Output of a DFT surrogate (not calculations)

| Compound | Symmetry | Theory | Elastic stiffness constant C11 [GPa] |
|---|---|---|---|
| Li3Ni7Ge37Au30 | P63mc | ML-DFT (r2SCAN) | 157 |
| Sr8Cu2Ga | P-31m | ML-DFT (r2SCAN) | 28 |
| Ga2F7 | C2/c | ML-r2SCAN+U | 72 |
| TiNb3Ge2C2 | I4/mcm | ML-DFT (r2SCAN) | 297 |
| BaNa2LaNi | P4/mmm | ML-DFT (r2SCAN) | 35 |
| Pr2Ni2In | P3m1 | ML-DFT (r2SCAN) | 111 |
| ZrHf2Al3 | Cmmm | ML-DFT (r2SCAN) | 173 |
| Zr4Al2Zn2Cu7Ag | P-3m1 | ML-DFT (r2SCAN) | 223 |
| Sc2Ge | Pnma | ML-DFT (r2SCAN) | 140 |
| Bi7Cu16TaO32 | C2 | ML-r2SCAN+U | 212 |
| La6CoRuSb2 | Pmmm | ML-DFT (r2SCAN) | 89 |
| Ba3Rh2In4 | C2/m | ML-DFT (r2SCAN) | 51 |
| Ra2CaGd4O9 | R3 | ML-DFT (r2SCAN) | 189 |
| V6Mn | C2/m | ML-DFT (r2SCAN) | 230 |
| Tl3In3Se2S4 | C2/m | ML-r2SCAN+rVV10 and r2SCAN | 71 |
| BaCu9Si7O24 | P-31m | ML-DFT (r2SCAN) | 189 |
| Ba3Y2Sc22Pd | I-42m | ML-DFT (r2SCAN) | 67 |
| WSi5O15 | P21/m | ML-r2SCAN+U+rVV10 | 98 |
| BeAuGe2As4 | I-4 | ML-DFT (r2SCAN) | 103 |
| Hf2RuBi2 | I4/mmm | ML-DFT (r2SCAN) | 134 |
| La2Pt3AlGe4 | P-4m2 | ML-DFT (r2SCAN) | 180 |
| In2MnGaC | P4/mmm | ML-DFT (r2SCAN) | 172 |
| Ti5ZnGe4 | P4/mmm | ML-DFT (r2SCAN) | 228 |
| Zr8Ga3Cu | P4/mmm | ML-DFT (r2SCAN) | 166 |
| Pd2CuAl | I4/mmm | ML-DFT (r2SCAN) | 236 |
| Ti6Co11P4Pd2 | C2/m | ML-DFT (r2SCAN) | 346 |
| PrPtIn | P-62m | ML-DFT (r2SCAN) | 135 |
| Ca3SbLaO3 | P63/mmc | ML-DFT (r2SCAN) | 142 |
| Ti2Ga | R3m | ML-DFT (r2SCAN) | 223 |
| Cr(SCl4)F | P-3 | ML-r2SCAN+U | 39 |
| Ta2Cr5B4 | Fmmm | ML-DFT (r2SCAN) | 484 |
| Sr2VO4F | C2/c | ML-DFT (r2SCAN) | 110 |